Within ML-DD-RSH-CAM, N substituting for O (NO) in Ba₂NiSi₂O₇ (space group P-42₁m, no. 113) (remark: further charges may be stable) is found to have an acceptor ionization energy (0/1-) of 3.9 eV. As on S's site in YAu8Sc7S16 (space group Pbam) was studied in ML-r2SCAN+rVV10 with HSE06 band edges (remark: further charges may be stable), where its acceptor ionization energy (0/1-) equals 0.6 eV. Fe on Cu's site in KBi2CuS4 (space group Cmc21) was studied in ML-r2SCAN with HSE06 band edges (remark: further charges may be stable), where its acceptor ionization energy (0/1-) equals 1.6 eV. Within ML-DFT-HSE06, N vacancy in Sn3N4 (space group Fd-3m) (remark: further charges may be stable) is found to have an acceptor ionization energy (0/1-) of 1.9 eV. C substituting for N (CN) in Ba₃P₆O₆N₈ (space group P-3, no. 147) was studied in ML-r2SCAN with HSE06 band edges (remark: further charges may be stable), where its acceptor ionization energy (0/1-) equals 1.5 eV. N substituting for S (NS) in Bi₂AsS₂ (space group C2/m, no. 12) was studied in ML-DFT-HSE06 (remark: further charges may be stable), where its acceptor ionization energy (0/1-) equals 0.0 eV. Within ML-DFT-HSE06, a Mg-on-Se antisite (MgSe) in MgZn₃BeSe₅ (space group P3m1, no. 156) (remark: further charges may be stable) is found to have an acceptor ionization energy (0/1-) of 2.4 eV. Within ML-DFT-HSE06, O on F's site in BaSr3F8 (space group Pm-3m) (remark: further charges may be stable) is found to have an acceptor ionization energy (0/1-) of 4.5 eV. Within ML-r2SCAN+rVV10 with HSE06 band edges, a Zn-on-Ge antisite (ZnGe) in Cu₂ZnGeTe₄ (space group I-42m, no. 121) (remark: further charges may be stable) is found to have an acceptor ionization energy (0/1-) of 0.1 eV. K substituting for Ba (KBa) in BaGe(PO₄)₂ (space group C2/m, no. 12) was studied in ML-r2SCAN with HSE06 band edges (remark: further charges may be stable), where its acceptor ionization energy (0/1-) equals 1.3 eV. Within ML-r2SCAN with HSE06 band edges, a missing O atom (VO) in LiNiO₂ (space group C2/c, no. 15) (remark: further charges may be stable) is found to have an acceptor ionization energy (0/1-) of 1.5 eV. Al substituting for Si (AlSi) in Ga₂SiSe (space group I-42d, no. 122) was studied in ML-DFT-HSE06 (remark: further charges may be stable), where its acceptor ionization energy (0/1-) equals 0.1 eV. Within ML-DFT-HSE06, Bi substituting for Sb (BiSb) in ZnTlSb (space group Pnma, no. 62) (remark: further charges may be stable) is found to have an acceptor ionization energy (0/1-) of 0.4 eV. Within ML-DFT-HSE06, Li substituting for Zn (LiZn) in ZnAlPSe (space group R3m, no. 160) (remark: further charges may be stable) is found to have an acceptor ionization energy (0/1-) of 0.4 eV. Co substituting for Y (CoY) in Y₂OS₂ (space group P2₁/c, no. 14) was studied in ML-r2SCAN with HSE06 band edges (remark: further charges may be stable), where its acceptor ionization energy (0/1-) equals 0.9 eV. Hf vacancy in CuScHfS4 (space group Imma) was studied in ML-r2SCAN+rVV10 with HSE06 band edges (remark: further charges may be stable), where its acceptor ionization energy (0/1-) equals 0.2 eV.